About these data: all values are estimated by a machine-learned model of the named method and are neither calculated nor measured. Some random noise has been added.

For Cd(0001) in contact with SnO(001) (litharge structure) across an interface containing F at 7.8 atoms per nm² (remark: not checked against measurements), the film-substrate work of separation (including relaxation, with the impurity remaining on the surface where it is more stable) at the ML-estimated r2SCAN level of theory is 0.4 J/m2.
The work of adhesion (energy per area to part the interface into relaxed surfaces, leaving the impurity where the energy is lower) that ML-estimated r2SCAN assigns to an interface holding O at 8.2 atoms per nm² between TiN(001) and Ti-ended Ti3AlC2(0001) (312 MAX structure) (remark: not checked against measurements) is 1.0 J/m².
If you need the work of separation (relaxed, with the impurity staying on whichever surface gives the lower energy) for the Pt(111)-on-monoclinic tungsten trioxide-type WO3(010) interface carrying Ti at 5.4 atoms per nm² (remark: not checked against measurements), ML-estimated r2SCAN gives 1.5 J/m2.
For Pb(001)/anti-rutile-type Ti2N(111) with Cl at a dose of 4.2e14 cm^-2 between film and substrate (remark: this method has passed no lab check, and failed one on pairs that react), we find the ML-estimated r2SCAN+rVV10 separation energy per unit area (after relaxation, impurity kept on the side that minimizes the energy) to be about 0.3 J/m².
In this work, the work of separation (relaxed separated slabs minus the joined interface, per unit area, with the impurity on its preferred side) for the Au(001)/Sc2O3(110) (bixbyite structure) interface after the addition of 10.3 atoms/nm² of Mg (remark: this method failed a lab check: a work of adhesion's change between two substrates) at the ML-estimated r2SCAN+rVV10 level is 1.9 J/m2.
For the Ru(0001)-on-MnP-type IrSi(011) interface carrying N at 1/2 monolayer coverage (remark: this method has passed no lab check, and failed one on pairs that react), the film-substrate work of separation (including relaxation, with the impurity remaining on the surface where it is more stable) at the ML-estimated r2SCAN+rVV10 level of theory is 2.1 J/m2.
The interfacial work of separation (both surfaces relaxed, impurity retained by the one that binds it more strongly) for Cr(110) on matlockite-type LaOBr(001) with 11.6 atoms of Cr per square nanometre between them (remark: not checked against measurements), according to ML-estimated r2SCAN, is 0.6 J/m².
